Machine-learning estimates for materials that may not exist (not calculations).

ML-r²SCAN run on Mn5Ni5Rh9Au6 (Cmc21) finished: RMS Fermi velocity = 2.74 ×10⁵ m/s
ML-r²SCAN shifted to the HSE06 gap run on YTa3S9 (P21/m) finished: limiting efficiency of a 0.5-micrometre-thick solar cell based on the direct absorption spectrum = 22.9 %
ML-r²SCAN run on ErAu3Al2 (Cmmm) finished: imaginary part of the interband dielectric function at 1.5 eV = 16.5
ML-r²SCAN run on Ba2Sr10Zn23Ag4 (P3m1) finished: imaginary part of the interband dielectric function at 0.75 eV = 58
ML-r²SCAN run on ordered V3Sn0.5Ge0.5 (Pm-3) finished: small-sphere absorption in water over the 400–700 nm range = 10.7 μm²/μm³
ML-HSE06 + SOC run on Al0.1875Ga0.8125As0.25Sb0.75/In0.5Al0.5As0.9375Sb0.0625, strained to GaSb (001) finished: estimated bandgap of In0.5Al0.5As0.9375Sb0.0625 = 0.88 eV
ML-r²SCAN+rVV10 run on SnRu2Se4 (P1) finished: vibrational free energy at 600 K = -147 meV per atom
ML-r²SCAN run on La2Au3Zn4Mg (P-4m2) finished: VLT (10 nm film) = 34.9 %